Please note that all values here are machine-learned estimates of the indicated method's results, not actual calculations or measurements. Some random noise has been added.

The table lists the ML-DFT-HSE06 complex binding energy for neutral defects (isolated defects minus complex) for the S–Cu complex (S_O–Cu_i) in α-quartz GeO2 (#152) as -0.32 eV.
This section concerns a defect pair in 1L-WS2 with Si occupying one S site next to Sb on the S sublattice, whose pair dissociation energy (energy needed to split the neutral pair into isolated neutral defects) in ML-DFT-HSE06 is about 1.2 eV.
The ML-DFT-HSE06 functional places the binding energy E_b (neutral pair from neutral constituents, energy released on pairing) for Ga on Ca's site next to interstitial Ru in CaF2 (Fm-3m) at 2.6 eV.
If you need the binding energy (positive if they attract) (between neutral defects) for the complex formed by an Au substitutional on Ce and an Au substitutional on Ce in fluorite CeO2, ML-DFT-HSE06 gives about -0.3 eV.
Note on interstitial Ag next to interstitial Cr in monoclinic HfO2 (P2_1/c, #14): complex binding energy (energy cost of separating the pair) for neutral defects with ML-DFT-HSE06 is 0.04 eV.
The predicted pair binding energy for the 1NN complex of a single Sc adatom with the B adatom in 1L-WSe2 (remark: all defects neutral), using ML-DFT-HSE06, is 3.22 eV.
Q: What is the ML-DFT-HSE06 neutral complex binding energy for a single F atom replacing Mo and one Sb atom in place of a host Mo atom side by side in 1L-MoTe2? A: about 1.53 eV.
For Bi on O's site next to Cl on O's site in theta-Al2O3 (C2/m), the binding energy (positive if they attract) (between neutral defects) at the ML-DFT-HSE06 level of theory is 1.00 eV.
For Ti on Ce's site next to interstitial Al in ceria (CeO2) (Fm-3m), ML-DFT-HSE06 gives the binding energy Eb (positive if bound) for neutral pair from neutral constituents as 3.2 eV.
Turning to a defect pair in 1L-WSe2 with an adsorbed Mn atom next to the vanadium adatom, the ML-DFT-HSE06 neutral-pair binding energy (positive when the pair is more stable than its separate neutral parts) amounts to about 2.17 eV.
The ML-DFT-HSE06 data give the binding energy for neutral defects (positive = bound) for the nickel-chlorine pair (Ni_i–Cl_S) in zinc-blende ZnS (F-43m, #216) as 1.0 eV.
